LaIr2Al3 in Cmcm
functional: ML-r²SCAN
modulus of elasticity in shear: 56 GPa

Al2Cu7La2S6Te6 in P3m1, #156
functional: ML-r²SCAN
modulus of elasticity in shear: 18.9 GPa

Pr4EuN5 (praseodymium europium nitride) in R-3m, #166
functional: ML-r²SCAN
modulus of elasticity in shear: 82 GPa

intermetallic Nb2Cr9Os17Ru3 in P1, #1
functional: ML-r²SCAN
modulus of elasticity in shear: 171 GPa

intermetallic Sc5RhZn4 in P4/mmm, #123
functional: ML-r²SCAN
modulus of elasticity in shear: 49.0 GPa

Pd3Bi2Sb (palladium bismuth antimonide) in R3m, #160
functional: ML-r²SCAN
modulus of elasticity in shear: 22.6 GPa

UMo2C3 (uranium molybdenum carbide) in P-62m, #189
functional: ML-r²SCAN
modulus of elasticity in shear: 157 GPa

BIrRh2Sn2Th2 in P4mm, #99
functional: ML-r²SCAN
modulus of elasticity in shear: 54 GPa

intermetallic Mg3AgAu2 in P-3m1, #164
functional: ML-r²SCAN
modulus of elasticity in shear: 32.0 GPa

Co2O6SbTa in R3, #146
functional: ML-r²SCAN
modulus of elasticity in shear: 42.3 GPa

intermetallic LaScMn2Ni4 in P63mc, #186
functional: ML-r²SCAN
modulus of elasticity in shear: 43.4 GPa

intermetallic LaY2Mg9 in I4/mmm, #139
functional: ML-r²SCAN
modulus of elasticity in shear: 23.3 GPa

Cr2Sb3 (chromium antimonide) in C2/m, #12
functional: ML-r²SCAN
modulus of elasticity in shear: 39.0 GPa

AgCo6CrZn9Zr11 in I4/mmm, #139
functional: ML-r²SCAN
modulus of elasticity in shear: 54 GPa

Ge5Se6 in C2/m, #12
functional: ML-r²SCAN
modulus of elasticity in shear: 21.0 GPa

intermetallic Sc4MnRh5 in P4/mmm, #123
functional: ML-r²SCAN
modulus of elasticity in shear: 65 GPa

intermetallic Mg2In11Ag8Pt2 in R3m, #160
functional: ML-r²SCAN
modulus of elasticity in shear: 22.3 GPa

Cs2NiTeS2 in P21/m
functional: ML-r²SCAN+rVV10
modulus of elasticity in shear: 8.9 GPa

Ge3La6Se2Te in P4, #75
functional: ML-r²SCAN
modulus of elasticity in shear: 34.6 GPa

intermetallic SrIn2Sn2 in I4/mmm, #139
functional: ML-r²SCAN+rVV10
modulus of elasticity in shear: 6.8 GPa

intermetallic MgPt6Ga8 in R-3, #148
functional: ML-r²SCAN
modulus of elasticity in shear: 52 GPa

Y4ZnGaSi6Pd6 in Amm2
functional: ML-r²SCAN
modulus of elasticity in shear: 53 GPa

AsLaO5 in C2/c, #15
functional: ML-r²SCAN+U
modulus of elasticity in shear: 21.4 GPa

Gd4Mg2InS4O8 in R-3m
functional: ML-r²SCAN+U
modulus of elasticity in shear: 44.6 GPa